According to ML-r2SCAN+rVV10, P4/mmm TaRu(101) on P42/mnm SnO2(101), fit 2 (remark: this method failed a lab check) has a work of interfacial separation of 4.22 J m⁻².